# ML estimates for real and hypothetical materials (not first-principles results)

Q: What does ML-r2SCAN and r2SCAN+rVV10 give for Ba2CuO2Br (space group R-3m)?
A: The optical dielectric constant is 3.6.

Q: What does ML-r2SCAN+rVV10 with HSE06 band edges give for Fm-3m TiN(100) on I4/mmm Dy2O2Te(103) (remark: this method failed a lab check; 4f levels left out)?
A: The Schottky barrier height for electrons is 0.3 eV.

Task: estimate the ML-r2SCAN+rVV10 result for the N-ended Ti3AlN(001) (antiperovskite structure)/Fe(110) interface (remark: this method failed a lab check).
Answer: reversible work per unit area to separate the interface into two free surfaces 3.5 J/m²

Q: What does ML-r2SCAN meta-GGA give for the (20-1) facet of SrSnHfO5 (space group C2)?
A: The ionization energy is 6.0 eV.

Task: estimate the ML-r2SCAN+rVV10 with HSE06 band edges result for PtSn(10-11) (P6_3/mmc) on top of ZnTe(110) (F-43m) (remark: this method failed a lab check).
Answer: Schottky barrier height for electrons 1.3 eV

Q: What does ML-r2SCAN meta-GGA give for the (10-10) surface of Sr2SnO4 (space group P-62m)?
A: The ionization energy is 5.2 eV.

Q: What does ML-HSE06 + spin-orbit coupling give for SiGe (96.875% Ge)/Al0.875Ga0.125As0.4375Sb0.5625 on a (001) GaAs substrate (remark: this method failed a lab check)?
A: The Ev(first layer) - Ev(second layer) is 0.3 eV.

Q: What does ML-r2SCAN meta-GGA give for the a-Al2O3–Pt3In interface (remark: a learned potential made the glass; this method failed a lab check)?
A: The EWF is 4.9 eV.